Estimates, from a fitted model

# ML-estimated band gap energy [eV]
Sn$_{0.15}$Al$_{0.85}$O$_{2}$, 5.97
TiCuS6P2 [P-1], 1.04
Al$_{0.85}$Ga$_{0.15}$As$_{0.3}$Sb$_{0.7}$, 1.48
Na$_{3}$Y$_{0.98}$La$_{0.02}$P$_{2}$O$_{8}$, 7.19
Ti$_{0.82}$V$_{0.18}$O$_{2}$, 1.83
In0.96Ga0.04As, 0.44
Cs$_{2}$Cd$_{1.8}$Ca$_{1.2}$B$_{16}$O$_{28}$, 4.93
Cu$_{1.85}$Zn$_{0.594}$Bi$_{0.066}$Cd$_{0.44}$SnS$_{4.1}$, 1.38